Estimates for ideal, clean interfaces

Q: What does ML-predicted r2SCAN+rVV10 give for cubic PbSe (111) grown on orthorhombic LaAsTe (001)?
A: The work per unit area to separate the interface into two free surfaces is 1.3 J/m².